Estimated by a model fitted to DFT

LaPd3(100)/Zr5Ge3(10-10) stack; ML-estimated r2SCAN+rVV10; work of separation W_sep: 4.08 J/m2